{"compound": "tetragonal Li₂Pd₂Tm(001) slab", "space_group": "I4/mmm, no. 139", "method": "ML-DFT (r2SCAN)", "WF [eV]": 2.7}
{"compound": "Lu₅Si₃–Si(001) interface, with interfacial Se", "method": "ML-DFT (r2SCAN)", "interfacial energy [J m⁻²]": 0.4}
{"compound": "a-HfSiO₄ deposited on InAlAs₂", "method": "ML-r2SCAN with hybrid band edges", "remark": "a learned potential made the glass; this method failed a lab check", "ΔE_c (HfSiO₄ relative to InAlAs₂) [eV]": 2.5}
{"compound": "GaAs₀.₅Sb₀.₅/In₀.₇₅Al₀.₂₅P heterojunction, pseudomorphic on InP(001)", "method": "ML-HSE06+SOC", "remark": "this method failed a lab check", "conduction-band edge of In₀.₇₅Al₀.₂₅P above that of GaAs₀.₅Sb₀.₅ [eV]": 0.2}